Neural-network predictions for known or invented materials (not first-principles results)

Task: estimate the ML-r²SCAN result for monoclinic Mg(SCN)2 (magnesium thiocyanate) [No. 15].
Answer: bulk modulus 25 GPa

Q: What does ML-r2SCAN+rVV10 give for Cu(111) deposited on berlinite-structured GaPO4(01−12) (remark: this method failed a lab check)?
A: The work of separation is 0.9 J/m².

Q: What does ML-r2SCAN with HSE06 band edges give for N on O's site in PbZrO3 [Pbam] (in the growth that favours it most) (remark: further charges may be stable)?
A: The formation energy with Fermi level in mid gap is 2.7 eV.

Q: What does ML-r2SCAN+rVV10 with HSE06 band edges give for B(10-11)/cubic GeTe(100), lattice match 3?
A: The valence offset (film less substrate) is -0.5 eV.

Task: estimate the ML-r²SCAN result for orthorhombic intermetallic Mg5Zn12In5 [No. 66].
Answer: bulk modulus 61 GPa

Q: What does ML-r²SCAN give for ScInGaRh3 [Pmm2]?
A: The shear modulus is 70 GPa.

Q: What does ML-HSE06 give for a (113) slab of tetragonal Ba4Ga2SiAu2Se12 [No. 111] (from the bulk band edges)?
A: The ionization potential is 5.7 eV.

Q: What does ML-HSE06 with spin–orbit coupling give for the ZnTe0.375S0.625/Sn0.125Ge0.875 interface on GaP(001) (remark: this method failed a lab check)?
A: The electron barrier from the first layer into the second is -0.5 eV.

Task: estimate the ML-r²SCAN result for the TiRu/ZnO(10-10) interface.
Answer: interface energy -0.4 J/m²

Task: estimate the ML-r2SCAN+U+rVV10 result for monoclinic LiTl2VCl6 (lithium thallium vanadium chloride) [No. 12].
Answer: predicted band gap 1.5 eV

Q: What does ML-r2SCAN+U give for monoclinic Ba7Sr7Fe9HgW7O46 [No. 5]?
A: The formation energy is -2.5 eV per atom.

Task: estimate the ML-r²SCAN result for a (201) slab of tetragonal ordered In0.5Al0.5Sb [No. 115].
Answer: ionization potential 4.9 eV